# Output of a DFT surrogate for materials that may not exist (not simulated directly)

Calculations on AlGe3N5 (Cc, monoclinic) with ML-r2SCAN yield a static ε_r of 9.3.
Calculations on Cr2AlAsSe3 (P2221) with ML-r2SCAN+rVV10 yield a static ε_r of 13.2.
Calculations on RbCa23Zr3TaO32 (Fmm2, orthorhombic) with ML-r2SCAN yield a static ε_r of 14.1.
Calculations on LaScSiO5 (C2/c, monoclinic) with ML-r2SCAN yield a static ε_r of 20.3.
With ML-r2SCAN+rVV10 and HSE06, we obtain for C12H14AlN4O5 (C2, monoclinic) a static ε_r of 3.85.
With ML-r2SCAN, we obtain for CaNb2O3(PO4)2 (P23) a static ε_r of 16.8.
With ML-r2SCAN and r2SCAN+rVV10, we obtain for Al10Cd2Hg3Te12S8 (I-4, tetragonal) a static ε_r of 10.6.
With ML-r2SCAN and r2SCAN+rVV10, we obtain for In2GeSeS2 (P-1) a static ε_r of 39.3.
With ML-r2SCAN+U, with HSE06's ε∞, we obtain for CuCr4VOS7 (R3m, rhombohedral) a static ε_r of 12.1.
Calculations on Cs3BS3 (P21/c, monoclinic) with ML-r2SCAN and r2SCAN+rVV10 yield a static ε_r of 7.4.
Calculations on Cd4Si7Ge3As12P2 (P21/c, monoclinic) with ML-r2SCAN and r2SCAN+rVV10 yield a static ε_r of 12.9.
Calculations on Ba2MgZr2O7 (C2/c, monoclinic) with ML-r2SCAN yield a static ε_r of 28.7.